Values estimated by a neural network for possibly hypothetical materials (not first-principles results)

Formula, Symmetry, Method, m_h* [m₀]
CsNaGa2H8, R-3, ML-r²SCAN, 3
monoclinic ZrSi2O6, No. 15, ML-r²SCAN, 4
tetragonal CuCsP2S6, No. 140, ML-r2SCAN+rVV10, 4
triclinic Cu2MnP2O8, No. 1, ML-r2SCAN+U, 8
MgHg2CoSe4, I-42m, ML-r2SCAN+rVV10, 1.1
orthorhombic OsSr2RbO5, No. 71, ML-r²SCAN, 8
rhombohedral Hf7Cu4S16, No. 166, ML-r²SCAN, 0.8
FePdI4, P-1, ML-r2SCAN+U+rVV10, 2.1
monoclinic SnBaSb2S6, No. 9, ML-r²SCAN, 1.9
orthorhombic Ru2Mg3O7, No. 36, ML-r²SCAN, 4
monoclinic CrCoLa2O6, No. 14, ML-r2SCAN+U, 3
orthorhombic Cr2GeO5, No. 63, ML-r2SCAN+U, 4